Within ML-r2SCAN meta-GGA, the neutral point defect v_O in strontium orthosilicate in P21/c, #14 (μ_O at the O-rich limit) is found to have a unrelaxed formation energy of 6.4 eV.
The neutral point defect v_S in MnInBiS4 in C2/m, #12 (μ_S at the S-rich limit) was studied in ML-r2SCAN+rVV10, where its unrelaxed formation energy equals 2.70 eV.
Within ML-r2SCAN meta-GGA, a neutral Ga vacancy in In2GaBiO6 in Pnma (Ga-rich) is found to have a unrelaxed formation energy of 10.7 eV.
Within ML-r2SCAN meta-GGA, the neutral point defect v_Sn in YInSn in P63/mmc, #194 (μ_Sn at the Sn-rich limit) is found to have a unrelaxed formation energy of 1.45 eV.
The neutral point defect v_Fe in Fe4Al5 in Cmmm, #65 (μ_Fe at the Fe-rich limit) was studied in ML-r2SCAN meta-GGA, where its unrelaxed formation energy equals 1.16 eV.
The neutral point defect v_O in ScY7O12 in I212121, #24 (μ_O at the O-rich limit) was studied in ML-r2SCAN meta-GGA, where its unrelaxed formation energy equals 7.1 eV.
The neutral point defect Va_V in YbMg8V3O12 in P-3m1, #164 (μ_V at the V-rich limit) was studied in ML-r2SCAN meta-GGA, where its unrelaxed formation energy equals 2.35 eV.
The neutral point defect v_Pa in Ba2LaPaO6 in Fm-3m, #225 (μ_Pa at the Pa-rich limit) was studied in ML-r2SCAN meta-GGA, where its unrelaxed formation energy equals 20.2 eV.
Within ML-r2SCAN meta-GGA, the neutral point defect v_Ho in SrHo2PdO5 in P4/mbm, #127 (μ_Ho at the Ho-rich limit) is found to have a unrelaxed formation energy of 13.9 eV.
The neutral point defect v_Ni in rhombohedral nickel carbide (μ_Ni at the Ni-rich limit) was studied in ML-r2SCAN meta-GGA, where its unrelaxed formation energy equals 1.55 eV.
Within ML-r2SCAN meta-GGA, the neutral point defect v_Ti in Ti3Te in Pm-3n, #223 (μ_Ti at the Ti-rich limit) is found to have a unrelaxed formation energy of 1.42 eV.
The neutral point defect v_Cu in YCu4Al8 in I4/mmm, #139 (μ_Cu at the Cu-rich limit) was studied in ML-r2SCAN meta-GGA, where its unrelaxed formation energy equals 1.00 eV.